Calculated results with some random noise added

A nearest-neighbor pair of a nitrogen vacancy and iron substituting for gallium in wurtzite GaN was studied in approximate HSE06, where its binding energy for Fe_Ga(-1) + v_N(+1) → Fe_Ga–v_N(0) equals 1.04 eV.
Within approximate HSE06, Nb on Hf's site next to S on O's site in monoclinic HfO2 (P21/c) (remark: a level of Nb_Hf–S_O may be missing) is found to have a defect-pair binding energy for Nb_Hf(-1) + S_O(0) → Nb_Hf–S_O(-1) of 0.65 eV.
Substitutional Ge on the Al site adjacent to a vacant O site in alpha-Al2O3 (R-3c) was studied in approximate HSE06 (remark: Ge_Al–v_O can rearrange into a lower defect), where its pair binding energy at total charge +3 equals -0.97 eV.
Within approximate HSE06, hafnium on the zirconium site beside carbon in place of one oxygen atom in monoclinic ZrO2 is found to have a E_B (neutral) of 0.06 eV.
Within approximate HSE06, Mg on Hf's site next to Y on Hf's site in HfZrO4 (Pc) (an ordered alloy) (remark: Mg_Hf–Y_Hf can rearrange into a lower defect; the host may rearrange around Mg_Hf(0)) is found to have a neutral complex dissociation energy of 1.3 eV.
The N_C substitutional defect immediately neighbouring a single F interstitial in 4H-SiC (P63mc) was studied in approximate HSE06, where its complex binding energy for total charge 0 equals 1.26 eV.
Substitutional Ti on the Ga sublattice paired with a H atom at an interstitial site in β-Ga2O3 was studied in approximate HSE06, where its pair binding energy at total charge +2 equals -0.2 eV.
Within approximate HSE06, the B_Al-H_i pair in wurtzite AlN is found to have a binding energy of the -1 complex of 0.37 eV.